Estimated by a model fitted to DFT

At the ML-r²SCAN+rVV10 level, Pm-3m PdCu3(100) on F-43m GaP(100) (remark: this method failed a lab check: work of separation) shows a work of separation (WoS) of 2.86 J m⁻².